Approximate values from a learned model for known or invented materials (not calculations):

We ran ML-DFT (r2SCAN) on crystalline HfNbN2 on amorphous ZrO2 (remark: a learned potential made the glass; this method failed a lab check) and found that its effective work function is 3.82 eV.
We ran ML-DFT (r2SCAN) on crystalline YZrN2 on amorphous Al2O3 (remark: a learned potential made the glass; this method failed a lab check) and found that its effective work function is 3.07 eV.
We ran ML-DFT (r2SCAN) on a Ni$_{3}$Sc gate electrode on Al$_{2}$O$_{3}$ (remark: a learned potential made the glass; this method failed a lab check) and found that its effective work function is 3.97 eV.
When a Lu gate electrode on HfSiO$_{4}$ is calculated with ML-DFT (r2SCAN) (remark: a learned potential made the glass; this method failed a lab check), the effective work function is 3.71 eV.
We ran ML-DFT (r2SCAN) on an AlPb gate electrode on HfO$_{2}$, with 2 O/nm² at the interface (remark: a learned potential made the glass; this method failed a lab check) and found that its effective work function is 3.71 eV.
We ran ML-DFT (r2SCAN) on LaZn on amorphous SiO2 (remark: a learned potential made the glass; this method failed a lab check) and found that its effective work function is 3.16 eV.
When Pd3Pb on amorphous ZrO2 is calculated with ML-DFT (r2SCAN) (remark: a learned potential made the glass; this method failed a lab check), the effective work function is 4.55 eV.
When a crystalline Nb$_{3}$ZrN$_{4}$ gate electrode on ZrO$_{2}$ is calculated with ML-DFT (r2SCAN) (remark: a learned potential made the glass; this method failed a lab check), the effective work function is 3.58 eV.
When PbTi on amorphous HfO2 is calculated with ML-DFT (r2SCAN) (remark: a learned potential made the glass; this method failed a lab check), the effective work function is 3.74 eV.
We ran ML-DFT (r2SCAN) on Zr3Nb on amorphous ZrO2 (remark: a learned potential made the glass; this method failed a lab check) and found that its effective work function is 3.73 eV.
We ran ML-DFT (r2SCAN) on largely disordered LaW on amorphous HfO2 (remark: a learned potential made the glass; this method failed a lab check) and found that its effective work function is 3.33 eV.
When a largely disordered Lu$_{3}$Pd gate electrode on Al$_{2}$O$_{3}$ is calculated with ML-DFT (r2SCAN) (remark: a learned potential made the glass; this method failed a lab check), the effective work function is 3.32 eV.